Surrogate-model predictions

| compound | case | theory | migration barrier [eV] |
|---|---|---|---|
| polar orthorhombic HfO2 | oxygen-vacancy-assisted migration of oxygen-site nitrogen, charge state +3 | estimated r²SCAN | 1.18 |
| diamond-cubic C | interstitial silicon diffusion, charge state +2 | estimated HSE06 | 2.6 |
| zinc-blende CdTe | interstitial bromine diffusion, charge state +1 | surrogate r²SCAN | 0.6 |
| ordered ferroelectric HfZrO4 | interstitial chromium diffusion, charge state +6 | ML-r²SCAN | 2.11 |
| zinc-blende AlAs | interstitial germanium diffusion, charge state +1 | ML-estimated r²SCAN | 0.88 |
| zinc-blende ZnSe | zinc-vacancy-assisted migration of zinc-site titanium, charge state -1 | surrogate r²SCAN | 1.5 |
| tetragonal SnO | interstitial manganese diffusion, charge state +1 | ML-r²SCAN | 0.58 |
| θ-Al2O3 | interstitial iodine diffusion, charge state -1 | ML-predicted r²SCAN | 1.03 |
| anatase TiO2 | interstitial tantalum diffusion, charge state +5 | ML-HSE06 | 2.34 |
| wurtzite ZnO | interstitial iron diffusion, charge state +1 | ML-estimated HSE06 | 0.47 |
| 4H-SiC | interstitial cobalt diffusion, charge state -1 | ML-HSE06 | 1.79 |
| zircon-type ZrSiO4 | interstitial carbon diffusion, charge state -2 | ML-r²SCAN | 1.24 |